| formula | space group | functional | remark | result |
|---|---|---|---|---|
| TiCuF6 | No. 225 | ML-HSE06 | - | clamped-ion dielectric permittivity ε(∞) 2.34 |
| monolayer TiS3 on As(0001) | - | ML-r2SCAN+rVV10 | - | work of separation without relaxation 0.32 J/m2 |
| In0.0625Al0.1875Ga0.75Sb/AlSb heterojunction on a (001) GaSb substrate | - | ML-HSE06 + spin-orbit coupling | this method failed a lab check | conduction-band edge of the second layer above that of the first layer 0.31 eV |
| HfPtAl2 | No. 63 | ML-r2SCAN | - | shear elastic modulus 75 GPa |